A fitted model's guesses for materials that may not exist

Task: estimate the ML-r2SCAN+rVV10 with HSE06 band edges result for the tetragonal PbTiO$_3$(100)/β-TeO$_3$(01$\bar{1}$2) heterojunction.
Answer: VBM of PbTiO$_3$ relative to TeO$_3$ 2.30 eV